Estimated by a model fitted to DFT

Crystal	Method	Remark	Work of separation W_sep [J m-2]
titanium diantimonide (101) grown on LiTl (100)	surrogate r2SCAN+rVV10	-	1.34
Hf₃Si₂ (110) grown on cubic lanthanum (111)	surrogate r2SCAN+rVV10	-	3.18
titanium carbide (100) grown on manganese aluminum (201)	surrogate r2SCAN+rVV10	-	2.68
ThRh₃ (110) grown on Bi₂Al₄O₉ (100)	surrogate r2SCAN+rVV10	this method failed a lab check: work of separation	2.66
Ti₉Se₂ (010) grown on barium trisulfide (001)	surrogate r2SCAN+rVV10	this method failed a lab check: work of separation	2.49
P42/n Zr3Si(100) on I4/mmm Sr4As2O(001)	surrogate r2SCAN+rVV10	this method failed a lab check: work of separation	1.4
Fm-3m RbBr(110) on R-3m NaHF2(01-12)	surrogate r2SCAN+rVV10	-	0.27
palladium monotelluride (101̄0) grown on beryllium (101̄1)	surrogate r2SCAN+rVV10	-	1.72